Estimates, from a fitted model

Table. ML-estimated hardness [HV].
Ti₁.₉₇Cr₀.₀₃Se: 611
AlRh₃B₀.₈₈C₀.₁₂: 842
HfZr₀.₃TiVMn₀.₇Nb: 509
Sb₀.₉₂Bi₀.₀₈: 67
Pt₀.₄₉Rh₀.₅₁: 78
Fe₀.₃₉Au₀.₆₁: 265
YFeO: 914
Eu₀.₉₃₁Sn₂.₀₆₁Al₀.₀₀₆₈In₀.₀₀₁₂: 160
ScNi₃C: 709
Ca₃In₁₃Ru₄: 312
Ir₀.₉₃Pt₀.₀₂₁Fe₀.₀₀₉Cu₀.₀₁Te₁.₉₈S₀.₀₄Bi₀.₀₁: 251
Ti0.52Ta0.48C: 2987
LuAuSe4: 205
CeO: 650
Te2Ag2GaSb: 191
Sr₈Ga₁₇.₀₂Si₂₈.₉₈: 609
Re₀.₀₈SiMo₁.₉₂: 1250
Tb2Mg3Tl2S7: 241
Co₀.₈₆Ru₀.₁₄Si: 1154
TiPrTaNbC4: 2031
DyV2: 298
Gd2Ga6Si4Pt: 488
KHoCuTe₃: 132
Sn0.5Si0.5S2: 224
La₃Fe₅O₁₂: 865
Cr₂Si: 1221
V₂B: 2213
Nd₀.₃Ca₄.₇Ge₄: 347
Nb₂.₈₅V₀.₁₅Sn: 615
Ta₀.₆V₀.₄C: 3381
Zn₁₁Pt₂ [I4̄3m, no. 217]: 427
Ag₁.₉₉Cu₀.₀₁Zn₀.₈₈Mg₀.₁₂SnS₄ [I4̄, no. 82]: 213